Approximate values from a learned model for possibly hypothetical materials (not first-principles results):

At the ML-r2SCAN level, Ni4ScZn8 in P-3m1 shows a reflectivity at 450 nm of 55.1 %. According to ML-r2SCAN, Co3MgZr2 in P4/mmm has a reflectivity at 450 nm of 50.7 %. According to ML-r2SCAN, Rh4Sc11Zr9 in Cmmm has a reflectivity at 450 nm of 48.6 %. According to ML-r2SCAN, CoSnTh in I41md has a reflectivity at 450 nm of 47.2 %. According to ML-r2SCAN, AgGa2Sc4Zn in R-3m has a reflectivity at 450 nm of 46.5 %. According to ML-r2SCAN, Cu2Mg5Sc5 in C2/m has a reflectivity at 450 nm of 53.4 %. At the ML-r2SCAN level, Al5Hf6Nb in Cmmm shows a reflectivity at 450 nm of 55.1 %. At the ML-r2SCAN level, Ir3MgTa2 in P4/mmm shows a reflectivity at 450 nm of 53.2 %. According to ML-r2SCAN, YMg3Zr2Ge4Pt8 in P-4m2 has a reflectivity at 450 nm of 48.2 %. At the ML-r2SCAN level, Ag2Al6Ba6Mn3 in Pma2 shows a reflectivity at 450 nm of 47.5 %. At the ML-r2SCAN level, Pb4Sc5 in P63/mcm shows a reflectivity at 450 nm of 47.1 %. At the ML-r2SCAN level, BaFe6STa3Zn2 in R3m shows a reflectivity at 450 nm of 51.0 %. According to ML-r2SCAN, AsBCa2Sb6 in R-3m has a reflectivity at 450 nm of 56.0 %. At the ML-r2SCAN level, Ni9Sb2Ti in P4/mmm shows a reflectivity at 450 nm of 53.7 %. At the ML-r2SCAN level, CGe2NZr4 in P-3m1 shows a reflectivity at 450 nm of 50.7 %. At the ML-r2SCAN level, Cu2N3Ta6Th in Cmmm shows a reflectivity at 450 nm of 50.3 %. According to ML-r2SCAN, LaNiPdZn in R3m has a reflectivity at 450 nm of 53.5 %. At the ML-r2SCAN level, BCo4Hf in P6/mmm shows a reflectivity at 450 nm of 55.5 %. According to ML-r2SCAN, HfRhZn11 in C2/m has a reflectivity at 450 nm of 52.7 %. According to ML-r2SCAN, AuCaPdSe2 in P4/mmm has a reflectivity at 450 nm of 33.2 %. At the ML-r2SCAN level, Ag9CaSiZn2 in P2/m shows a reflectivity at 450 nm of 65.9 %. At the ML-r2SCAN level, Ba2InZn3 in Fmmm shows a reflectivity at 450 nm of 36.8 %. According to ML-r2SCAN, InNi2SnSr in P4/nmm has a reflectivity at 450 nm of 43.0 %. According to ML-r2SCAN, Al2Fe5Ir2Zn in P3m1 has a reflectivity at 450 nm of 51.0 %. At the ML-r2SCAN level, NbZn17Zr in I4mm shows a reflectivity at 450 nm of 60.4 %. According to ML-r2SCAN, Al3CoTi2 in Cmmm has a reflectivity at 450 nm of 49.3 %. At the ML-r2SCAN level, PdAg4Au4 in I4/mmm shows a reflectivity at 450 nm of 52.3 %. At the ML-r2SCAN level, SrPt2Zr2 in I4/mmm shows a reflectivity at 450 nm of 39.7 %. According to ML-r2SCAN, Pt12Tm2Y7 in Cmcm has a reflectivity at 450 nm of 47.9 %. According to ML-r2SCAN, BaCr in Pnma has a reflectivity at 450 nm of 45.8 %. According to ML-r2SCAN, Ag4Ba3Sr4 in Immm has a reflectivity at 450 nm of 45.7 %. At the ML-r2SCAN level, Sc3AlGe3 in C2/m shows a reflectivity at 450 nm of 48.0 %.